Rough figures, taken from calculations and perturbed at random.

Using approximate dielectric-dependent hybrid+SOC, we find that the valence band lineup (β-Al₀.₅In₀.₅GaO₃ measured from β-Al₁.₂₅In₀.₅Ga₀.₂₅O₃) for β-In₀.₅Al₀.₅GaO₃/β-Al₁.₂₅In₀.₅Ga₀.₂₅O₃, strained to β-Al₀.₅In₀.₅GaO₃ (001) (remark: this method failed a lab check: barrier for holes) is about 0.4 eV.
The value we adopt for the approximate dielectric-dependent hybrid+SOC valence band lineup (SrZrO₃ measured from La₀.₅Bi₀.₅InO₃) of SrZrO3/La0.5Bi0.5InO3 on KTaO3(001) is -1.37 eV.
For Ge₀.₄₀₆₂₅Si₀.₅₉₃₇₅/Ge₀.₂₅Si₀.₇₅, strained to Si₀.₇₅Ge₀.₂₅ (001), we find the approximate HSE06+SOC valence band lineup (Si₀.₅₉₃₇₅Ge₀.₄₀₆₂₅ measured from Si₀.₇₅Ge₀.₂₅) to be 0.10 eV.
For Al₀.₁₂₅Ga₀.₈₇₅As₀.₆₂₅P₀.₃₇₅/GaP, strained to GaP (001), the valence band lineup (Al₀.₁₂₅Ga₀.₈₇₅As₀.₆₂₅P₀.₃₇₅ measured from GaP) expected from approximate HSE06+SOC is about 0.37 eV.
The valence band lineup (ZnS₀.₅₆₂₅Te₀.₄₃₇₅ measured from ZnSe) for ZnTe₀.₄₃₇₅S₀.₅₆₂₅/ZnSe, strained to GaAs (001), according to approximate HSE06+SOC, is 0.63 eV.
